Predictions of a model fitted to DFT (not calculations).

Compound & Symmetry & Method & r2SCAN gap with SOC [eV] \\
\hline
NiH6Se2 & P41 & ML-r2SCAN with spin–orbit coupling & 1.26 \\
InF$_{3}$ & P2$_{1}$/c & ML-r2SCAN with spin–orbit coupling & 4.67 \\
Na$_{4}$Hf$_{2}$TiO$_{4}$(CO$_{3}$)$_{4}$ & C2/c & ML-r2SCAN with spin–orbit coupling & 3.68 \\
K4CdSb2 & R-3m & ML-r2SCAN with spin–orbit coupling & 1.08 \\
Sr$_{2}$GeSb$_{4}$S$_{10}$ & P4$_{2}$/mbc & ML-r2SCAN with spin–orbit coupling & 1.30 \\
Cd$_{2}$SbBr & I-42d & ML-r2SCAN with spin–orbit coupling & 0.79 \\
Lu3ScCuNiO8 & R3m & ML-r2SCAN with spin–orbit coupling & 0.66 \\
Sr$_{3}$MgAl$_{6}$Ge$_{5}$O$_{23}$ & C2/c & ML-r2SCAN with spin–orbit coupling & 4.54 \\
SrAl$_{2}$GeO$_{6}$ & C2/c & ML-r2SCAN with spin–orbit coupling & 4.25 \\
PtGeBr$_{4}$ & P-1 & ML-r2SCAN with spin–orbit coupling & 1.54 \\
C$_{14}$H$_{20}$N$_{2}$NaO$_{2}$Sb & Cc & ML-r2SCAN with spin–orbit coupling & 2.82 \\
P$_{16}$H$_{11}$ClN$_{2}$O$_{4}$ & P-1 & ML-r2SCAN with spin–orbit coupling & 2.66 \\
Na2CaMg(PO4)2 & P21/c & ML-r2SCAN with spin–orbit coupling & 6.09 \\
Cu4MnZnSn2S8 & P-42m & ML-r2SCAN with spin–orbit coupling & 0.51 \\
MgSbVO6 & P42nm & ML-r2SCAN with spin–orbit coupling & 1.19 \\
SrPdTeO6 & P312 & ML-r2SCAN with spin–orbit coupling & 2.10 \\
Fr$_{3}$KLi$_{2}$As$_{2}$ & P3m1 & ML-r2SCAN with spin–orbit coupling & 0.53 \\
BeZnSe$_{2}$ & Pna2$_{1}$ & ML-r2SCAN with spin–orbit coupling & 3.11 \\
NH4K5Zn4Pb5S17 & I-4m2 & ML-r2SCAN with spin–orbit coupling & 1.56 \\
Cs3ZnBa2F9 & P-3m1 & ML-r2SCAN with spin–orbit coupling & 6.03 \\
Sb$_{2}$Si$_{2}$Te$_{5}$ & P-3m1 & ML-r2SCAN with spin–orbit coupling & 0.08 \\
AsO(PO$_{4}$) & C2/m & ML-r2SCAN with spin–orbit coupling & 3.48 \\
CsV$_{3}$O$_{6}$(IrO$_{3}$)$_{2}$ & P6$_{3}$ & ML-r2SCAN with spin–orbit coupling & 0.34 \\
C$_{5}$H$_{5}$CrO$_{3}$SBa & P2$_{1}$/c & ML-r2SCAN with spin–orbit coupling & 2.05 \\
KNaNbOF$_{5}$ & P4/nmm & ML-r2SCAN with spin–orbit coupling & 5.17 \\
Cs5H3F2 & C2/m & ML-r2SCAN with spin–orbit coupling & 3.26 \\
C$_{13}$H$_{11}$BF$_{2}$N$_{2}$Co & P-1 & ML-r2SCAN with spin–orbit coupling & 1.61 \\
CsMg$_{4}$(BO$_{3}$)(PO$_{4}$)$_{2}$ & P-1 & ML-r2SCAN with spin–orbit coupling & 5.36 \\
SrMg$_{30}$ZnO$_{32}$ & P4/mmm & ML-r2SCAN with spin–orbit coupling & 4.69 \\
SrSc$_{2}$F$_{8}$ & C2/m & ML-r2SCAN with spin–orbit coupling & 6.32 \\
Y$_{3}$Ag$_{3}$As$_{4}$ & I-43d & ML-r2SCAN with spin–orbit coupling & 0.91 \\
Bi2Si3O9 & P63/m & ML-r2SCAN with spin–orbit coupling & 3.96 \\